Machine-learning estimates, not calculations

When the Zr2Ni(101)/monoclinic HfO2(10-1) interface is calculated with surrogate r²SCAN+rVV10 (remark: this method failed a lab check: work of separation), the interface separation energy is 2.1 J/m^2. When the LaZn5(10-10)/TaB(010) interface is calculated with surrogate r²SCAN+rVV10, the interface separation energy is 3.85 J/m^2. When the Zr5Al3C(0001)/PtTe2(0001) interface is calculated with surrogate r²SCAN+rVV10, the interface separation energy is 2.04 J/m^2. We ran surrogate r²SCAN+rVV10 on Ti(0001) on OsO2(110) (rutile structure) (remark: this method has passed no lab check, and failed one on pairs that react) and found that its work of interfacial separation per unit area is 6.44 J/m^2. When the VN(100)/ScTe(10-11) interface is calculated with surrogate r²SCAN+rVV10, the interface separation energy is 1.4 J/m^2. We ran surrogate r²SCAN+rVV10 on the TaGe2(10-10)/NdS2(100) interface (remark: this method failed a lab check: work of separation) and found that its interface separation energy is 1.53 J/m^2. We ran surrogate r²SCAN+rVV10 on Pm-3m Fe4N(110) on I4/mmm Rb2HgO2(110) (remark: this method failed a lab check: work of separation) and found that its interface separation energy is 2.03 J/m^2. We ran surrogate r²SCAN+rVV10 on the Pt3Ge(101)/LuPd(100) interface and found that its interface separation energy is 4.41 J/m^2. We ran surrogate r²SCAN+rVV10 on the PdCoO2(01-12)/BeTe(110) interface (remark: this method failed a lab check: work of separation) and found that its interface separation energy is 0.98 J/m^2. When Fd-3m NdPt2(110) on Pm-3m Ca3PN(110) is calculated with surrogate r²SCAN+rVV10 (remark: this method failed a lab check: work of separation), the interface separation energy is 1.87 J/m^2. When the Hf3Ge2(110)/Nb5Si3(100) interface is calculated with surrogate r²SCAN+rVV10, the interface separation energy is 3.76 J/m^2. When the hexagonal C(0001)/TaN(10-10) (P-6m2) interface is calculated with surrogate r²SCAN+rVV10, the interface separation energy is 0.53 J/m^2.